Estimates, from a fitted model

Columns: ML-estimated incompressibility [GPa]; ML-estimated hardness [GPa]
As$_{15}$Ga$_{12}$In$_5$Sb$_2$: 68 4.98
B$_4$N: 213 37.5
NiCu$_{0.02}$O$_2$: 79 10.8
La$_{25}$Mn$_{33}$Pt$_{49}$: 114 4.40
Zr3.3Sn0.7: 102 4.75
Li$_{0.2575}$Ta$_{0.7725}$Se$_2$: 42.0 2.19
Sc0.45Pt0.5F3.55 (Pm-3m): 29.1 3.22
SbAs0.85Zn0.15: 49.0 2.44